Values estimated by a neural network for materials that may not exist.

La$_4$Rb$_5$Si$_4$O$_{16}$F (I$\bar{4}$, #82) was studied in ML-r2SCAN meta-GGA, where its longitudinal e$_{max}$ equals 0.05 C/m2.
Ag2CeBO4 (No. 82) was studied in ML-r2SCAN meta-GGA, where its longitudinal e$_{max}$ equals 0.24 C/m2.
Within ML-r2SCAN meta-GGA, BaSiB$_2$S$_6$ (P1, #1) is found to have a longitudinal e$_{max}$ of 0.51 C/m2.
Within ML-r2SCAN+rVV10 and r2SCAN, Ga$_2$InMg$_2$LiS$_7$ (P6$_2$22, #180) is found to have a longitudinal e$_{max}$ of 0.16 C/m2.
ordered CdTe$_{0.2}$Se$_{0.8}$ (P3m1, #156) was studied in ML-r2SCAN+rVV10 and r2SCAN, where its longitudinal e$_{max}$ equals 0.29 C/m2.
Within ML-r2SCAN meta-GGA, Nb$_3$Al$_{11}$O$_{24}$ (Pmc2$_1$, #26) is found to have a longitudinal e$_{max}$ of 0.44 C/m2.
Within ML-r2SCAN meta-GGA, Mg2TeS (I-42d) is found to have a longitudinal e$_{max}$ of 0.25 C/m2.
YScTl2O6 (P31m) was studied in ML-r2SCAN meta-GGA, where its longitudinal e$_{max}$ equals 0.43 C/m2.